These calculated values have been blurred a little, so none is exact

Formula  System  Method  Remark  Result
α-Al2O3  C–Hf defect pair (CAl–HfAl)  approximate HSE06  -  association energy (> 0 is attractive) for C_Al⁺ + Hf_Al⁺ → (C_Al–Hf_Al)²⁺ 0.69 eV
4H-SiC  complex formed by Al substituting for Si and vanadium substituting for Si  approximate HSE06  -  association energy (> 0 is attractive) for Al_Si⁻ + vanadium_Si⁻ → (Al_Si–vanadium_Si)²⁻ -0.12 eV
ferroelectric orthorhombic HfO2  C–Sr defect pair (CO–SrHf)  approximate HSE06  C_O–Sr_Hf(+4) has rearranged away from the named sites; C_O–Sr_Hf(+4) may not be converged  (4+/+) transition level above the valence band 2.84 eV
zincite (ZnO)  N–S defect pair (NO–SO)  approximate HSE06  N_O–S_O can rearrange into a lower defect  (3+/2+) triple donor level above the valence band 0.58 eV